Estimated by a model fitted to DFT

wurtzite GaN, Br occupying one N site adjacent to I substituting for N by estimated HSE06 -> complex binding energy, Br_N(0) + I_N(0) → Br_N–I_N(0) 0.09 eV
anatase TiO2, F_O-Co_i complex by surrogate HSE06 -> complex binding energy, F_O(+1) + Co_i(+3) → F_O–Co_i(+4) -0.33 eV
alpha-Al2O3, Fe in place of one Al atom paired with K at an Al site by ML-HSE06 -> charge-conserving binding energy for Fe_Al(+1) + K_Al(0) → Fe_Al–K_Al(+1) 1 eV
4H-SiC, first-neighbour pair formed by the C_i defect and the Lu-on-C substitution by ML-estimated HSE06 -> binding energy (positive if they attract) (between neutral defects) 2.09 eV
β-Ga2O3 (C2/m), 1NN complex of a single F atom replacing O with an extra Ga atom between lattice sites by surrogate HSE06 -> binding energy (positive if they attract) (F_O(+1) + Ga_i(+1) → F_O–Ga_i(+2)) -0.11 eV
monoclinic HfO2 (P21/c), extra, interstitial K atom beside a F_i interstitial by surrogate HSE06 -> neutral-state association energy 4.96 eV
fluorite CaF2, oxygen substituting for fluorine next to a nickel atom at an interstitial site by ML-estimated HSE06 -> binding energy of the complex formed via O_F(-1) + Ni_i(0) → O_F–Ni_i(-1) 0.57 eV
crystalline InGaZnO4, with Ga and Zn ordered in rows, complex of a Ge atom occupying a Zn site and Zr substituting for Zn by estimated HSE06 -> binding energy (Fermi level at the valence band's top) -1.08 eV
wurtzite AlN (P63mc), substitutional C on the N site as a nearest neighbour of Ag substituting for Al by ML-HSE06 -> binding energy of the +2 complex 3.52 eV
HfZrO4 (Pc), nearest-neighbour configuration of W substituting for Hf and one Ti atom in place of a host Zr atom, an ordered alloy by ML-estimated HSE06 -> binding energy (positive if they attract) (Ti_Zr(-1) + W_Hf(-1) → Ti_Zr–W_Hf(-2)) 0.03 eV
quartz (SiO2) (P3221), complex of one Re atom in place of a host Si atom and the Be_i defect at nearest-neighbour separation by estimated HSE06 -> binding energy with the Fermi level at the conduction band's bottom 1.31 eV
diamond cubic Si (Fd-3m), Cu_i interstitial beside Sb on the Si site by ML-predicted HSE06 -> binding energy of the neutral pair 0.25 eV
germanium, nearest-neighbour configuration of H at an interstitial site and Li at an interstitial site by ML-predicted HSE06 -> defect-pair binding energy for H_i(-1) + Li_i(+1) → H_i–Li_i(0) 0.92 eV
zinc-blende InP (F-43m), B_In substitutional defect and one W atom in place of a host In atom side by side by surrogate HSE06 -> binding energy, neutral complex from neutral partners 0.05 eV
β-Si3N4, Fe on the Si site next to substitutional Re on the Si sublattice by estimated HSE06 -> pair binding energy (Fe_Si(0) + Re_Si(+1) → Fe_Si–Re_Si(+1)) 1.06 eV
cuprite (Cu2O), F occupying one O site and a single Sn atom replacing Cu on neighbouring sites by ML-HSE06 -> binding energy (positive if they attract) (between neutral defects) 1.92 eV
sphalerite (ZnS), complex of an Ag_Zn substitution and Si at a S site by ML-predicted HSE06 -> stabilization energy of the pair in Ag_Zn(-1) + Si_S(-1) → Ag_Zn–Si_S(-2) -0.13 eV
rutile GeO2, complex of P in place of one O atom and Sb at a Ge site by surrogate HSE06 -> binding energy (positive if they attract) (P_O(0) + Sb_Ge(+1) → P_O–Sb_Ge(+1)) 0.17 eV
orthorhombic Si2N2O, nearest-neighbour configuration of the C_i defect and Ba occupying one Si site by ML-predicted HSE06 -> complex binding energy with E_F at mid-gap 1.87 eV
rutile SnO2, As substituting for Sn as a nearest neighbour of the F-on-O substitution by surrogate HSE06 -> E_B (neutral) 1.13 eV
A-La2O3, nearest-neighbour configuration of As at a site normally held by La and a single F interstitial by surrogate HSE06 -> binding energy when E_F lies at mid-gap 0.62 eV
C (Fd-3m), Be on C's site next to interstitial Li by estimated HSE06 -> fixed-charge binding energy (q = +1) 2.17 eV
cubic GaAs, complex of nitrogen on the arsenic site and substitutional titanium on the gallium sublattice by ML-predicted HSE06 -> binding energy (positive if they attract) (N_As(0) + Ti_Ga(+1) → N_As–Ti_Ga(+1)) 0.04 eV
wurtzite ZnO, nearest-neighbor pair of phosphorus on the zinc site and a Na_Zn substitution by ML-HSE06 -> binding energy for all-neutral constituents 3.34 eV
bixbyite In2O3, molybdenum replacing an indium atom next to a copper atom at an interstitial site by ML-estimated HSE06 -> energy gain upon Mo_In(+3) + Cu_i(+1) → Mo_In–Cu_i(+4) -0.93 eV